A fitted model's guesses for known or invented materials (not first-principles results):

[ML-r²SCAN with HSE06 band edges] AlSb(001) with an YB2 overlayer (remark: this method failed a lab check): electron barrier = 0.83 eV
[ML-r2SCAN] Hf2Pt3PdY2 (space group P3m1, #156): shear modulus = 44.5 GPa
[ML-HSE06] InNa3I6 (space group Pc, #7): electronic permittivity = 3.60
[ML-HSE06] (10-10) Bi2Rb3Cl9 surface (space group P321, #150), from the bulk band edges: ionization potential = 6.69 eV
[ML-HSE06] ReC2 (space group C2/m, #12): predicted band gap = 0.00 eV
[ML-r²SCAN with HSE06's shift] amorphous Ge11Te79Se10 (remark: a learned potential made the glass; this method failed a lab check): predicted Tauc gap = 0.61 eV
[an ML model of the study of a defect (r²SCAN, against HSE06's band edges)] Sr3B2O6 (space group Pnnm, #58), N_i (remark: further charges may be stable): defect's formation energy in mid-gap, under the growth that favours it = 4.24 eV
[ML-r2SCAN] ReMg5Rb9H21 (space group I4/mcm, #140): electronic permittivity = 3.24
[ML-r²SCAN+rVV10 with HSE06 band edges] Fm-3m NbN(100) on F-43m CdSe(110), fit 2 (remark: this method failed a lab check): electron barrier = -0.12 eV
[ML-r2SCAN] Fe3Si2 (space group R-3m), (01-18) surface: work function = 4.64 eV
[ML-r2SCAN] Ta2RaO6 (space group Pnma, #62): static dielectric constant = 52.1
[ML-r2SCAN] (212) SnZn2Sc surface (space group P4/mmm, #123): work function = 3.91 eV
[ML-r²SCAN+rVV10 with HSE06 band edges] Pm-3n Nb3Ge(110) on F-43m ScPdSb(100) (remark: this method failed a lab check): electron barrier = 0.44 eV
[ML-r²SCAN+rVV10] W(110) on TaC(110) (rock salt structure) (remark: this method failed a lab check): work of separation = 5.40 J/m²
[ML-r²SCAN+rVV10] C15 YRh2(111) on a rhombohedral Sb2TeSe2(0001) substrate (remark: this method failed a lab check): work of separation = 2.26 J/m²
[an ML model of a dielectric-dependent hybrid+SOC] La0.5Y0.5Al0.75Sc0.25O3/K0.5Na0.5Nb0.5Sb0.5O3 heterojunction, (001) orientation, at the in-plane lattice constant of SrTiO3 (remark: this method failed a lab check): electron barrier from the first layer into the second = -2.23 eV
[ML-r²SCAN+rVV10] (100) BiCa2O4 surface (space group Pbam, #55): work function = 4.56 eV
[ML-r2SCAN] ZnO(0001) with a Ho overlayer: interface energy = -7.10 J/m²
[ML-r2SCAN] C3H4LiN7O (space group P-1, #2) (remark: without LO-TO splitting): highest zone-center phonon frequency = 3418 cm⁻¹
[ML-r²SCAN+rVV10] (3-2-12) Mn3WP6O24 surface (space group R3, #146), from the bulk band edges: ionization potential = 8.75 eV
[ML-r2SCAN] HfLa2N2Se2 (space group I4/mmm, #139): mean electron effective mass = 0.39 electron masses
[ML-r²SCAN on a learned potential's paths] ordered GaAs0.75Sb0.25 (space group P-43m, #215), Ga diffusion via vacancies, ion charge: 3, path: the easiest: migration barrier = 1.73 eV
[ML-r²SCAN+rVV10] R-3m SrSn2As2(0001) on P42/mnm GeO2(100) (remark: this method failed a lab check): work of separation = 0.40 J/m²
[ML-r²SCAN+rVV10 with HSE06 band edges] cubic CaF2(111) grown on trigonal Te(10-10): valence offset (film less substrate) = -4.94 eV
[ML-r2SCAN] SrNiIn2 (space group Cmcm): bulk modulus = 53 GPa
[ML-r2SCAN] Mn5Ru9Pt5Au (space group P2/m): shear modulus = 116 GPa
[ML-r2SCAN] crystalline Zr3TaC4 on amorphous Al2O3 with 7 O/nm² between them (remark: a learned potential made the glass): unrelaxed work of separation = 1.63 J/m²
[ML-r2SCAN] SiO2/CuZr interface (remark: a learned potential made the glass): unrelaxed work of separation = 2.12 J/m²
[ML-r2SCAN] amorphous Ta53Mg25La15As7 oxide (remark: a learned potential made the glass): formation energy = -3.01 eV/atom
[ML-PBEsol] TaPd2Au6 (space group P4/mmm): resistivity at 300 K = 15.5 μΩ cm
[ML-r²SCAN with hybrid band edges] monolayer WSe2 channel with a Ta0.9La0.1O2.4 dielectric (remark: a learned potential made the glass; this method failed a lab check): electron barrier = 0.45 eV
[ML-r2SCAN] VTa2Li3O6 (space group Cmcm, #63): mean lattice thermal conductivity with one isotope of each element at 300 K by the Boltzmann equation in r2SCAN = 13.1 W/(m K)